Dy2BaTe4 in Pnma, no. 62; ML-r2SCAN+SOC (remark: 4f levels left out); r2SCAN Eg w/ SOC: 0.83 eV
Rb2SbBr5 in I4mm, no. 107; ML-HSE06 hybrid DFT; predicted spin-orbit-corrected direct band-gap energy: 3.57 eV
ZrNiGe3 in Cmmm; ML-r2SCAN meta-GGA; real part ε1 of the complex permittivity for 633 nm light: 3.2
Ba3Si6O9N4 in P3, no. 143; ML-r2SCAN meta-GGA; largest energy harvesting figure of merit e31,f²/ε: 0.88 GPa
Zn4La2Ge3Si in P-4m2, no. 115; ML-r2SCAN meta-GGA; Debye sound velocity vD: 2.59 km s⁻¹
C16H16F2O3W in P-1, no. 2; ML-r2SCAN+rVV10; crystallographic density Dx: 2.13 g/cm^3
GaCu5BaAs2 in P4/mmm, no. 123; ML-r2SCAN meta-GGA; stiffness coefficient c66: 15.0 GPa
Y2Pt4SbBi3 in P-4m2, no. 115; ML-r2SCAN meta-GGA; atomisation energy per atom including spin-orbit effects: 4.28 eV/atom
SrNi7S12 in Im-3; ML-r2SCAN+U; optical reflectivity R at 633 nm: 40.9 %
HfSrSi3O9 in P-6c2, no. 188; ML-r2SCAN meta-GGA; maximum piezoelectric strain constant in shear: 1.77 pC/N
Fe2NbHf4Si in Fmm2, no. 42; ML-r2SCAN meta-GGA; zero-point energy correction: 29.4 meV/atom
Ca3Nb4O12F2 in R-3m; ML-DD-r2SCANH with spin-orbit coupling; Eg^dir − Eg (DD-r2SCANH): 0.133 eV